About these data: all values are estimated by a machine-learned model of the named method and are neither calculated nor measured. Some random noise has been added.

Result for the Sb(0001)-on-Sr-ended cubic perovskite-type SrMoO3(001) interface carrying S at a coverage of 2.00 ML (remark: this method has passed no lab check, and failed one on pairs that react), ML-predicted r2SCAN+rVV10 level, relaxed separation energy per unit area: 0.7 J/m².
The ML-predicted r2SCAN result for the impurity-modified work of separation of the Pd(111)/RuO2(100) (rutile structure) interface with an amount of F equivalent to 1.00 ML (remark: not checked against measurements) is 1.24 J/m².
The ML-predicted r2SCAN relaxed film-substrate work of separation for Sn(100) on LaOBr(001) (matlockite structure) with 8.7e14 atoms/cm² of Zr between them (remark: not checked against measurements) is 0.51 J/m².
For Cr(110) on Co2Si-type Ni2Si(100) with O at an areal density of 11.6 nm^-2 between them (remark: not checked against measurements), ML-predicted r2SCAN gives the relaxed separation energy per unit area as 1.04 J/m2.
Applied to Al3Sc(111)/anti-CdI2-type Ta2C(01-11) with a sheet density of 2.9e14 O atoms per cm² between film and substrate (remark: this method has passed no lab check, and failed one on pairs that react), ML-predicted r2SCAN+rVV10 gives the relaxed work of separation (cost per unit area of detaching the film, with the impurity on the more favourable face) as about 2.2 J/m2.
As for TaN(001) (rock salt structure) coated with TiN(001), with 9.1 atoms of Cl per square nanometre at the boundary (remark: this method has passed no lab check, and failed one on pairs that react), the work of separation (relaxed, with the impurity staying on whichever surface gives the lower energy) with ML-predicted r2SCAN+rVV10 comes out at 1.6 J/m2.
The short answer is that the ML-predicted r2SCAN+rVV10 work of separation (relaxed, with the impurity staying on whichever surface gives the lower energy) for the Ir(001)/ReO3(110) (rhenium trioxide structure) junction incorporating H at a coverage of 0.81 ML (remark: this method has passed no lab check, and failed one on pairs that react) is about 0.3 J/m².
Note that the ML-predicted r2SCAN relaxed adhesion energy (work per area to split the interface, minimized over which surface keeps the impurity) for rock salt-type TiC(110) coated with Ba(110), with 1.9e14 Cl atoms per square centimetre at the boundary (remark: not checked against measurements) is about 2.1 J/m².
Method: ML-predicted r2SCAN; property: work of separation; structure: HfO2(-111) (baddeleyite structure) covered first with a sheet density of 1.1e15 Cl atoms per cm² and then with Cu(001) (remark: not checked against measurements); value: about 0.6 J/m2.
The ML-predicted r2SCAN+rVV10 prediction for the interfacial work of separation of an overlayer of Cu(111) on Al2O3(0001) (corundum structure) with S at an areal density of 8.9 nm^-2 at the buried interface (remark: this method failed a lab check: a work of adhesion's change between two substrates) is 0.46 J/m2.
What does ML-predicted r2SCAN give for the relaxed interfacial work of separation of the W(110)/CrB-type NbB(010) stack with 3.6e14 C atoms per square centimetre between the layers (remark: not checked against measurements)? 3.9 J/m2.
Here the work of adhesion (energy per area to part the interface into relaxed surfaces, leaving the impurity where the energy is lower) for the Au(111)/fluorite-type NiSi2(110) interface with 8.6e14 S atoms per square centimetre (remark: not checked against measurements) is given by ML-predicted r2SCAN as about 0.16 J/m².
At the ML-predicted r2SCAN+rVV10 level, the relaxed separation energy per unit area for Bi(0001) on B-ended HfB2(0001) (aluminium diboride structure) with 7.2e14 atoms/cm² of B where the two meet (remark: this method has passed no lab check, and failed one on pairs that react) is 0.5 J/m².
The ML-predicted r2SCAN result for the work of adhesion (energy per area to part the interface into relaxed surfaces, leaving the impurity where the energy is lower) of the CoAl(110)/TiO2(101) (rutile structure) interface after the addition of 4.0e14 Ti atoms per square centimetre (remark: not checked against measurements) is 1.7 J/m².
The ML-predicted r2SCAN functional places the work of separation (relaxed separated slabs minus the joined interface, per unit area, with the impurity on its preferred side) for a layer of Ir(001) on a substrate of ZrO2(-111) (baddeleyite structure) with Cr impurities at 2.3e14 cm⁻² sandwiched between them (remark: not checked against measurements) at about 1.37 J/m2.
